Approximate values from a learned model for real and hypothetical materials (not simulated directly):

According to ML-DFT-r2SCAN, triclinic Ca₂TaBMo₅O₁₃ [#1] has an ε∞ of 5.76.
According to ML-DFT-HSE06, orthorhombic Mg₃Co₂Sm₂O₈ [#69] (remark: 4f levels left out) has a predicted band-gap energy of 3.34 eV.